# ML estimates for possibly hypothetical materials (not simulated directly)

Crystal, Symmetry, Method, IR intensity of the most intense mode [km/mol]
monoclinic Mn₃Sb₂O₈, "P2₁/c, monoclinic", ML-r2SCAN+U and HSE06, 1013